# Predictions of a model fitted to DFT (not first-principles results)

a-Al₂O₃ with a Fe₃Ag overlayer was studied in ML-r²SCAN (remark: a learned potential made the glass; this method failed a lab check), where its eWF equals 4.14 eV. Within ML-r2SCAN+rVV10 with HSE06 band edges, the orthorhombic TlAgTe(001)/B1 CdO(100) interface is found to have a band offset VBM(TlAgTe) − VBM(CdO) of 1.36 eV. A dilute Co impurity in Sn (No. 227) was studied in ML-r²SCAN, where its enthalpy of solution from the pure element equals 2.06 eV. the SrTi₀.₇₅Sn₀.₂₅O₃/KTaO₃ interface on La₀.₅Y₀.₅Ga₀.₂₅Sc₀.₇₅O₃(001) was studied in an ML model of a dielectric-dependent hybrid+SOC (remark: this method failed a lab check), where its band offset VBM(SrSn₀.₂₅Ti₀.₇₅O₃) − VBM(KTaO₃) equals 0.17 eV. Within ML-r2SCAN+U and PBEsol+U, BiMnAsO6 (P-31c) is found to have a high-frequency dielectric constant of 7.27. a Nb₂O₅(100) slab (No. 15) was studied in an ML model of the study of adsorption in HSE06+D4 (starting from r2SCAN's structures), where its HSE06+D4 adsorption energy of oxygen equals 3.05 eV. Pd₄SrGd₂As₃ (No. 115) was studied in ML-r2SCAN+rVV10, where its Drude plasma frequency equals 2.80 eV. Within ML-r2SCAN+rVV10, Cc BiScO3(010) on C2/m Ga2O3(100) (remark: this method failed a lab check) is found to have a work per unit area to separate the interface into two free surfaces of 1.16 J/m^2. Within ML-r²SCAN, amorphous SiO2/HfO2 with an oxide layer of 75% Bi and 25% Dy (remark: a learned potential made the glass; this method failed a lab check; the HfO2 is largely crystalline) is found to have a threshold voltage shift ΔVth of -0.648 V. Ba in Ti at 400 K was studied in ML-r²SCAN, where its free energy change per solute atom on segregation from the bulk to grain boundaries equals -0.67 eV. an Al₆Mn₇B₂₈(0001) slab (No. 175) was studied in ML-r²SCAN, where its work function equals 4.76 eV. Ir(111) on BaWO4(101) (scheelite structure) was studied in ML-r2SCAN+rVV10 with HSE06 band edges, where its n-type Schottky barrier height equals 3.18 eV. The (110) surface of SrAu4In4 (P42/nmc) was studied in ML-r²SCAN, where its surface formation energy equals 0.68 J/m^2. the hexagonal InN(0001)A/orthorhombic Sr₂Sn(100) interface was studied in ML-r2SCAN+rVV10 with HSE06 band edges, where its band offset VBM(InN) − VBM(Sr₂Sn) equals -1.18 eV. Within ML-HSE06, PtSr₄O₆ (No. 167) is found to have a high-frequency dielectric constant of 4.01. Within ML-r2SCAN+rVV10, CdBeSe₂ (No. 31) is found to have a mh* of 0.62 m0. A neutral missing O atom (VO) in LaBaSiO₃N (No. 19) (at the O-rich extreme) was studied in ML-r2SCAN+U, where its defect formation energy equals 6.18 eV. amorphous Pt–B–P–C (20 at.% Pt, 20 at.% B, 8 at.% P and 52 at.% C) was studied in ML-r²SCAN (remark: a learned potential made the glass), where its formation energy per atom equals 0.20 eV atom⁻¹. Within ML-r2SCAN on a learned potential's paths, Pt diffusion via vacancies in Ag₅Sb₅Pt₁₂Rh₈ (No. 42) (path: the easiest) is found to have a migration energy of 1.42 eV. Within ML-r2SCAN with HSE06 band edges, a N-for-O substitution (NO) in YRa₂SbO₆ (No. 225) (remark: further charges may be stable) is found to have a (-/0) CTL above the VBM of 2.28 eV. TiN(001) deposited on LaPO₄(010) was studied in ML-r2SCAN+rVV10 with HSE06 band edges, where its n-type Schottky barrier height equals 2.21 eV. AuYSeIn (No. 160) was studied in ML-r²SCAN, where its estimated electronic band gap equals 0.00 eV. Within ML-r2SCAN+rVV10, MgCu₂SiS₄ (No. 121) (temperature: 300) is found to have a directionally averaged lattice thermal conductivity κl at 300 K for a monoisotopic composition (Peierls–Boltzmann equation, r2SCAN) of 6.1 W m-1 K-1. PbHfLi₂O₂N₂ (No. 4) was studied in ML-r²SCAN, where its average electron effective mass equals 0.42 m0. 1L-ZrSe₃ on an Al(100) electrode was studied in ML-r2SCAN+rVV10, where its unrelaxed W_sep equals 1.03 J/m^2. Within ML-r²SCAN, a Cr₅CuS₈(101̄7) slab (No. 160) is found to have a work function of 5.46 eV. Within ML-HSE06, NaF2O4 (P-1) is found to have an estimated electronic band gap of 2.20 eV. Within ML-r2SCAN+rVV10, the MgCu₃Cl₂(OH)₆ bilayer (remark: this method failed a lab check) is found to have an energy per unit area required to separate the layers of 0.740 J/m^2. the Pt₇Cu/Si(110) metal-semiconductor junction, with Al segregated at the interface was studied in ML-r²SCAN, where its interfacial energy equals -2.93 J/m^2. Within ML-HSE06+SOC, Al0.5Ga0.5As0.25Sb0.75/GaAs0.4375P0.5625 on GaAs(110) (remark: this method failed a lab check) is found to have a band offset CBM(GaAs₀.₄₃₇₅P₀.₅₆₂₅) − CBM(Al₀.₅Ga₀.₅As₀.₂₅Sb₀.₇₅) of 0.26 eV. Within ML-HSE06+SOC, GaAs0.5P0.5/Hg0.1875Zn0.375Mg0.4375S0.4375Se0.5625 on GaAs(001) (remark: this method failed a lab check) is found to have a band offset VBM(GaAs₀.₅P₀.₅) − VBM(Hg₀.₁₈₇₅Zn₀.₃₇₅Mg₀.₄₃₇₅S₀.₄₃₇₅Se₀.₅₆₂₅) of 1.06 eV. Within ML-r2SCAN and r2SCAN+rVV10, CdAg₂GeSe₃S (No. 155) is found to have a static k value of 10.8.